Task: estimate the ML model of a dielectric-dependent hybrid + spin-orbit coupling result for the Sr$_{0.5}$Ca$_{0.5}$Zr$_{0.5}$Ti$_{0.5}$O$_{3}$–KTa$_{x}$Sb$_{1-x}$O$_{3}$ (x = 0.5) heterointerface (substrate: KTa$_{0.25}$Sb$_{0.75}$O$_{3}$(001)) (remark: this method failed a lab check).
Answer: conduction band step from Sr$_{0.5}$Ca$_{0.5}$Zr$_{0.5}$Ti$_{0.5}$O$_{3}$ to KTa$_{0.5}$Sb$_{0.5}$O$_{3}$ 0.07 eV

Task: estimate the ML-DFT (r2SCAN) result for Sc2Pt4Ga3 in C2/m.
Answer: plasma energy 3.87 eV

Q: What does ML-hybrid DFT (HSE06) give for hexagonal BaSnSb$_{2}$S$_{6}$ in #194?
A: The predicted band gap E$_{g}$ is 1.22 eV.

Task: estimate the ML model of a learned potential result for Si$_{0.87}$Ti$_{0.13}$O$_{1.5}$N$_{0.33}$ glass.
Answer: mass per unit volume 2.49 g/cm³

Task: estimate the ML-DFT (r2SCAN) result for orthorhombic ZrTi$_{5}$Fe$_{6}$ in #65.
Answer: ΔH$_{f}$ -0.16 eV/atom

Q: What does ML-DFT (r2SCAN) give for PtZn on Si(001), with segregated O?
A: The interfacial energy γ is -0.46 J m-2.

Task: estimate the ML-DFT (r2SCAN) result for amorphous SiO2/HfO2 with an oxide layer of 50% Ba and 50% Zr, at 3.6×10¹⁴ cations/cm² (remark: a learned potential made the glass; this method failed a lab check; the HfO2 is largely crystalline).
Answer: threshold voltage shift ΔV$_{th}$ -0.860 V

Task: estimate the ML-DFT (r2SCAN) result for Mg$_{3}$Ti in contact with HfSiO$_{4}$ (remark: a learned potential made the glass; this method failed a lab check).
Answer: EWF 3.68 eV

Q: What does an ML model of a learned potential give for Al$_{0.47}$Si$_{0.44}$La$_{0.09}$O$_{0.9}$N$_{0.55}$ glass?
A: The mass per unit volume is 3.30 g/cm³.

Task: estimate the ML-r2SCAN+rVV10 result for In$_{2}$O$_{3}$-SiO$_{2}$-Ga$_{2}$O$_{3}$ glass (23 mol% SiO$_{2}$ and 7.1 mol% Ga$_{2}$O$_{3}$, balance In$_{2}$O$_{3}$) (remark: a learned potential made the glass).
Answer: modulus of elasticity 103 GPa

Q: What does ML-DFT (r2SCAN) give for hexagonal CaBa$_{5}$Sn$_{3}$ in #193?
A: The shear elastic modulus is 15.1 GPa.

Q: What does ML-DFT (r2SCAN) give for a dilute Sr impurity in tetragonal copper (Cu) in #141?
A: The enthalpy of solution from the pure element is 2.63 eV.

Q: What does ML-hybrid DFT (HSE06) give for monoclinic HfAg$_{7}$Br$_{12}$F in #6?
A: The predicted band gap E$_{g}$ is 0.00 eV.

Q: What does ML-DFT (r2SCAN) give for B$_{55}$Fe$_{28}$Co$_{17}$ glass (remark: a learned potential made the glass)?
A: The density (d) is 6.65 g/cm³.

Q: What does ML-DFT (r2SCAN) give for monoclinic Cu$_{11}$Zn$_{4}$O$_{15}$ in #6?
A: The electron band mass is 3.6 mₑ.

Task: estimate the ML-r2SCAN+rVV10 result for O12H10Br2HgN2 in P-1.
Answer: predicted band gap E$_{g}$ 3.54 eV

Task: estimate the ML-r2SCAN+rVV10 with HSE06 band edges result for monolayer MoSSe (Se side down) on NbN(100) (remark: this method failed a lab check).
Answer: E$_{c}$ − E$_{F}$ at the interface 0.35 eV

Q: What does ML-r2SCAN, quasi-harmonic to first order give for cubic lanthanum sesquioxide (La$_{2}$O$_{3}$) in #206?
A: The r²SCAN orientation-averaged coefficient of linear thermal expansion at 300 K is 7.4 ppm/K.

Task: estimate the ML-r2SCAN+rVV10 with HSE06 band edges result for Pm-3m NdHg(100) on P3121 BeF2(01-11), fit 2 (remark: this method failed a lab check; 4f levels left out).
Answer: E$_{c}$ − E$_{F}$ at the interface 2.54 eV

Task: estimate the ML-r2SCAN with HSE06 band edges result for $\mathrm{V_{O}}$ in monoclinic InNb$_{3}$O$_{9}$ in #11 (under the most favorable growth conditions for the defect) (remark: further charges may be stable).
Answer: E$_{form}$ (E$_{F}$ at midgap) -1.06 eV

Q: What does ML-HSE06 + spin-orbit coupling give for In0.1875Ga0.8125As0.3125Sb0.6875/In0.25Ga0.75As0.3125Sb0.6875 on InP(110) (remark: this method failed a lab check)?
A: The valence band step from In$_{0.25}$Ga$_{0.75}$As$_{0.3125}$Sb$_{0.6875}$ to In$_{0.1875}$Ga$_{0.8125}$As$_{0.3125}$Sb$_{0.6875}$ is -0.03 eV.

Task: estimate the ML-r2SCAN+rVV10 with HSE06 band edges result for monolayer SnS on PdTe2 (remark: this method failed a lab check).
Answer: E$_{c}$ − E$_{F}$ at the interface 1.31 eV

Task: estimate the ML-r2SCAN with HSE06's shift result for amorphous Si77B17Y6 oxide (remark: a learned potential made the glass; this method failed a lab check).
Answer: predicted Tauc band gap 7.12 eV

Task: estimate the ML-HSEsol result for triclinic Mg$_{8}$In$_{16}$Te$_{16}$Se$_{15}$S in #1.
Answer: predicted band gap E$_{g}$ 1.81 eV

Task: estimate the ML-r2SCAN+rVV10 result for the (100) facet of monoclinic Ca$_{4}$Mg$_{2}$Si$_{3}$Sn$_{3}$N$_{12}$ in #4.
Answer: ionization energy 4.09 eV

Task: estimate the ML-hybrid DFT (HSE06) result for the (10$\bar{2}$) facet of monoclinic Bi$_{2}$BeS$_{4}$ in #14 (from the bulk band edges).
Answer: ionization energy 5.89 eV

Q: What does ML-DFT (r2SCAN) give for monoclinic La$_{2}$ZrO$_{5}$ in #14?
A: The electronic dielectric constant is 4.44.

Task: estimate the ML-hybrid DFT (HSE06) result for PtSe in P42/mmc.
Answer: electronic dielectric constant 11.2

Task: estimate the ML-DFT (r2SCAN) result for Fe3Co2Ge in C2/m.
Answer: ΔH$_{f}$ -0.11 eV/atom

Task: estimate the ML-r2SCAN+rVV10 result for orthorhombic Y$_{6}$Te$_{2}$SeS$_{6}$ in #39.
Answer: ΔH$_{f}$ -2.21 eV/atom

Task: estimate the ML-r2SCAN+rVV10 with HSE06 band edges result for P63/m Si3N4(0001) on R-3m RbLuS2(0001).
Answer: valence band step from RbLuS$_{2}$ to Si$_{3}$N$_{4}$ -2.96 eV

Q: What does ML-DFT (r2SCAN) give for tetragonal ScIn$_{3}$S$_{6}$ in #141?
A: The hole effective mass is 1.58 mₑ.